Estimated by a model fitted to DFT

wurtzite GaN, Lu on the Ga site paired with an extra, interstitial O atom
functional: ML-predicted HSE06
remark: shallow levels aren't counted
(+1/0) level measured from the valence band maximum: 0.35 eV

zinc-blende BAs, -1 state of Ag(B) diffusing via V(B)
functional: estimated r2SCAN
long-range migration barrier: 3.49 eV

zinc-blende GaP (space group F-43m), F on P's site next to interstitial Be
functional: ML-HSE06
binding energy (positive if they attract) (between neutral defects): 1.87 eV

zinc-blende AlAs, La_Al bound to a nearest-neighbour Al vacancy, q = -3
functional: ML-predicted HSE06
migration enthalpy: 2.38 eV

wurtzite AlN (space group P63mc), C on N's site next to interstitial Mn
functional: surrogate HSE06
binding energy (positive if they attract) (C_N(-1) + Mn_i(+2) → C_N–Mn_i(+1)): 2.35 eV

β-Ga2O3, Li_Ga-K_i pair
functional: surrogate HSE06
remark: shallow levels aren't counted
depth of the 0/-1 level below the CBM: 3 eV

rutile GeO2 (space group P42/mnm), Na_Ge substitution paired with an extra, interstitial C atom
functional: ML-predicted HSE06
remark: shallow levels aren't counted
+2/+1 thermodynamic level (from VBM): 1.7 eV

wurtzite ZnO, substitutional zirconium on the zinc sublattice next to a hydrogen interstitial
functional: surrogate HSE06
remark: shallow levels aren't counted
+3/+1 level, VBM-referenced: 2.26 eV